Similarly, the ML-estimated bandgap of Ba6Si3Hg5Te4Se13 is 1.68 eV.